Estimated by a model fitted to DFT

| Formula | Theory | Remark | Work of separation W_sep [J/m^2] |
|---|---|---|---|
| hexagonal YCu5(0001)/hexagonal Zr5Al3C(0001) junction | ML-estimated r2SCAN+rVV10 | - | 3.5 |
| P63/mmc BN(0001) on R-3m MgCN2(11-20) | ML-estimated r2SCAN+rVV10 | - | 0.4 |
| tetragonal CoSn2(110)/orthorhombic BaI2(001) junction | ML-estimated r2SCAN+rVV10 | this method failed a lab check: work of separation | 0.5 |
| Pm-3n V3Sn(111) on P63/mmc Dy(0001) | ML-estimated r2SCAN+rVV10 | - | 3.2 |
| Sc(0001) bonded to Ta-terminated ε-TaN-type TaN(0001) | ML-estimated r2SCAN+rVV10 | this method has passed no lab check, and failed one on pairs that react | 4.3 |
| I4/mmm Mn2Au(103) on I4/mmm In(101) | ML-estimated r2SCAN+rVV10 | - | 1.9 |
| tetragonal Sn(101)/tetragonal BaMoO4(101) junction | ML-estimated r2SCAN+rVV10 | this method failed a lab check: work of separation | 0.4 |
| cubic Fe3Al(100)/tetragonal ZrSiO4(110) junction | ML-estimated r2SCAN+rVV10 | this method failed a lab check: work of separation | 1.4 |
| Cmcm Y3Ge4(001) on Fm-3m BaF2(111) | ML-estimated r2SCAN+rVV10 | this method failed a lab check: work of separation | 1 |
| Fd-3m PrPt2(111) on P-6m2 InSe(0001) | ML-estimated r2SCAN+rVV10 | this method failed a lab check: work of separation | 1.3 |
| Fd-3m YPt2(110) on F-43m CuBr(110) | ML-estimated r2SCAN+rVV10 | this method failed a lab check: work of separation | 1.4 |
| cubic YIr2(111)/cubic Pt(110) junction | ML-estimated r2SCAN+rVV10 | - | 4.9 |
| HfO2(001) (Pbca)/cubic Li3Sb(110) junction | ML-estimated r2SCAN+rVV10 | - | 1.4 |
| Cmcm NiB(010) on Fm-3m NdSe(100) | ML-estimated r2SCAN+rVV10 | - | 2.1 |
| cubic InSb(110)/cubic CoO(100) junction | ML-estimated r2SCAN+rVV10 | - | 0.6 |
| rhombohedral KErTe2(10-11)/cubic LiI(100) junction | ML-estimated r2SCAN+rVV10 | - | 0.3 |